Machine-learning estimates for materials that may not exist:

ML-DFT (PBEsol) run on NiCuAs [Fddd] finished: room-temperature resistivity = 25.9 micro-ohm cm
ML-r2SCAN meta-GGA run on AuPd₂Se₃ [No. 164] finished: room-temperature resistivity = 69 micro-ohm cm
ML-r2SCAN meta-GGA run on GaFe3Ni3Pt3 [P21/m] finished: room-temperature resistivity = 11.1 micro-ohm cm
ML-r2SCAN meta-GGA run on MnMgCu₂S₄ [No. 121] finished: room-temperature resistivity = 57 micro-ohm cm
ML-DFT (PBEsol) run on YSb [No. 141] finished: room-temperature resistivity = 27.9 micro-ohm cm
ML-r2SCAN meta-GGA run on SnNi₆As [No. 123] finished: room-temperature resistivity = 23.5 micro-ohm cm
ML-r2SCAN meta-GGA run on HoMgV3 [I4mm] finished: room-temperature resistivity = 94 micro-ohm cm
ML-r2SCAN meta-GGA run on Ho3Fe9Pd3Si2 [P-62m] finished: room-temperature resistivity = 64 micro-ohm cm
ML-r2SCAN meta-GGA run on ZnCu₄V [No. 216] finished: room-temperature resistivity = 39.3 micro-ohm cm
ML-DFT (PBEsol) run on Ir₂CrSe₄ [No. 12] finished: room-temperature resistivity = 138 micro-ohm cm
ML-r2SCAN meta-GGA run on Co₂NiSc [No. 129] finished: room-temperature resistivity = 18.6 micro-ohm cm
ML-r2SCAN meta-GGA run on W₅Sb₄ [No. 81] finished: room-temperature resistivity = 85 micro-ohm cm
ML-DFT (PBEsol) run on PtNi [No. 12] finished: room-temperature resistivity = 5.7 micro-ohm cm
ML-r2SCAN meta-GGA run on Zr₃Hf₂N₄ [No. 12] finished: room-temperature resistivity = 43.2 micro-ohm cm
ML-r2SCAN meta-GGA run on Cu₄Se₅Te [No. 59] finished: room-temperature resistivity = 88 micro-ohm cm
ML-DFT (PBEsol) run on AlHf₄Tm₉N₉ [No. 8] finished: room-temperature resistivity = 44.2 micro-ohm cm
ML-r2SCAN meta-GGA run on PbRh₂Ru₂Pr₂Ca [No. 123] finished: room-temperature resistivity = 24.7 micro-ohm cm
ML-r2SCAN meta-GGA run on TiMgY₂N [No. 123] finished: room-temperature resistivity = 51 micro-ohm cm
ML-PBEsol + spin-orbit coupling run on AgAlTi₅Hf₂P [No. 2] finished: room-temperature resistivity = 108 micro-ohm cm
ML-r2SCAN meta-GGA run on TmPdCu [P-62m] finished: room-temperature resistivity = 26.1 micro-ohm cm
ML-r2SCAN meta-GGA run on PtScP₂ [No. 62] finished: room-temperature resistivity = 63 micro-ohm cm
ML-r2SCAN meta-GGA run on Mo₂ScN₃ [No. 193] finished: room-temperature resistivity = 82 micro-ohm cm
ML-r2SCAN meta-GGA run on Fe₂BaN₂ [No. 59] finished: room-temperature resistivity = 72 micro-ohm cm
ML-r2SCAN meta-GGA run on La₂PRuPt₂O₂ [No. 6] finished: room-temperature resistivity = 47 micro-ohm cm
ML-r2SCAN meta-GGA run on Mg₂Ti [No. 194] finished: room-temperature resistivity = 49 micro-ohm cm
ML-PBEsol + spin-orbit coupling run on Y3GaCu2P4W [C2/m] finished: room-temperature resistivity = 54 micro-ohm cm
ML-DFT (PBEsol) run on GaFe₆Ge [No. 123] finished: room-temperature resistivity = 19.7 micro-ohm cm
ML-r2SCAN meta-GGA run on Au₂Sn₆Ni₃Cu₉Hf₈Y₁₂ [No. 11] finished: room-temperature resistivity = 122 micro-ohm cm
ML-DFT (PBEsol) run on HfTh6Mo [R3m] finished: room-temperature resistivity = 55 micro-ohm cm
ML-r2SCAN meta-GGA run on HfPdO [P21/c] finished: room-temperature resistivity = 38.6 micro-ohm cm
ML-PBEsol + spin-orbit coupling run on Ni5Rh6 [P-1] finished: room-temperature resistivity = 18.4 micro-ohm cm
ML-DFT (PBEsol) run on SmCo2Ge2 [I4/mmm] finished: room-temperature resistivity = 18.5 micro-ohm cm